Machine-learning estimates, not calculations

formula  symmetry  system  functional  remark  result
4H-SiC  P63mc  Mg_Si-Se_Si complex  ML-estimated HSE06  shallow levels aren't counted  position of the -1/-2 level above the VBM 2.95 eV
theta-Al2O3  -  F_O-Zn_Al pair  ML-predicted HSE06  -  binding energy, neutral complex from neutral partners 6.43 eV
Si  Fd-3m  migration of interstitial B, diamond-cubic, charge 0  ML-predicted r2SCAN  -  rate-limiting migration barrier 0.73 eV
monoclinic ZrO2  P21/c  interstitial N next to interstitial Na  estimated HSE06  shallow levels aren't counted  transition level above valence band (+2/0) 2.29 eV
cubic In2O3  -  nearest-neighbour configuration of the Y-on-In substitution and an empty In lattice site  ML-predicted HSE06  -  binding energy (positive if they attract) (Y_In(0) + v_In(+1) → Y_In–v_In(+1)) 0.35 eV
BN  P63/mmc  interstitial Pd atoms in the +2 charge state, hexagonal  ML-predicted r2SCAN  -  migration barrier 0.41 eV
bixbyite Sc2O3  -  complex of Ge substituting for Sc and a Se_O substitution  ML-estimated HSE06  shallow levels aren't counted  thermodynamic charge transition level (+1/-1) from the valence band 4.08 eV
polar orthorhombic HfO2  -  Ca-on-Hf substitution in the first coordination shell of a single Si atom replacing Hf  ML-estimated HSE06  shallow levels aren't counted  -2/-4 thermodynamic level below the CBM 0.66 eV
Ga2O3  -  Cr(i) carrying total charge +2, β-phase  surrogate r2SCAN  -  long-range migration barrier 0.63 eV
InP  F-43m  Cr migration by the interstitial mechanism, zinc-blende, charge 0  estimated r2SCAN  -  hopping barrier for long-range diffusion 0.89 eV
Ge  Fd-3m  interstitial W diffusion, diamond-cubic, charge +2  ML-r2SCAN  -  long-range migration barrier 1.22 eV
ZnSe  -  W interstitial [+3], zinc-blende  ML-predicted HSE06  -  rate-limiting migration barrier 1.44 eV
rutile GeO2  -  0 state of diffusing N interstitials  estimated HSE06  -  migration energy 1.25 eV
Hf0.5Zr0.5O2 in hafnia's polar orthorhombic form, with Hf and Zr in alternate (001) planes  -  Sr on Zr's site next to W on Hf's site  ML-predicted HSE06  -  binding energy (positive if they attract) (Fermi level at mid-gap) 1.01 eV
tetragonal SrTiO3  I4/mcm  B substituting for Ti next to Fe on the Ti site  surrogate HSE06  -  defect-pair binding energy for B_Ti(+1) + Fe_Ti(+1) → B_Ti–Fe_Ti(+2) 0.3 eV
CaF2  Fm-3m  interstitial tantalum diffusion, fluorite-type, charge +2  estimated HSE06  -  migration barrier 2.31 eV
GaAs  -  Te on As moving with a neighbouring V_As, q = +4, zinc-blende  estimated r2SCAN  -  migration barrier 2.27 eV
zincite (ZnO)  -  Nb on Zn's site next to interstitial H  ML-predicted HSE06  -  reaction energy gain for Nb_Zn(+1) + H_i(+1) → Nb_Zn–H_i(+2) -0.43 eV
2H-WSe2  P63/mmc  single Al atom replacing W and W substituting for Se side by side  surrogate HSE06  -  association energy for Al_W(-2) + W_Se(0) → Al_W–W_Se(-2) 0.11 eV
2H-MoS2  -  La on the Mo sublattice in the first coordination shell of the C interstitial  surrogate HSE06  shallow levels aren't counted  transition level below conduction band (0/-1) 0.31 eV
ZnTe  F-43m  chlorine at a tellurium site paired with niobium in place of one zinc atom  ML-predicted HSE06  shallow levels aren't counted  thermodynamic 0/-1 level above the valence band 2.01 eV
SiGe, ordered as zinc blende (the real alloy is random)  -  Bi_Ge-P_Ge complex  ML-estimated HSE06  -  defect-pair binding energy for Bi_Ge(+1) + P_Ge(+1) + 2 e⁻ → Bi_Ge–P_Ge(0) 0.19 eV
α-quartz SiO2  -  one Al atom in place of a host Si atom as a nearest neighbour of Nb occupying one Si site  surrogate HSE06  -  binding energy in the neutral charge state 4.39 eV
wurtzite GaN  P63mc  nearest-neighbor pair of a V_N vacancy and Y in place of one Ga atom  ML-HSE06  -  binding energy for Y_Ga(0) + v_N(0) → Y_Ga–v_N(0) 0.85 eV